# A fitted model's guesses

With ML-r2SCAN, we obtain for a neutral v_N center in In₂VTi₃N₂ (space group P3m1) (μ_N at the N-rich limit) a defect formation energy of 4.14 eV.

Calculations on Al2UO6 (space group P42/mnm) with ML-r2SCAN+U yield a formation energy per atom of -3.27 eV per atom.

Calculations on Co₆₁Fe₂₃Sc₄B₁₂ glass with ML-r2SCAN (remark: a learned potential made the glass) yield an energy of formation of 0.01 eV per atom.

With ML-r2SCAN, we obtain for Mn₃Si (space group I-4) a plasma frequency ωp of 1.24 eV.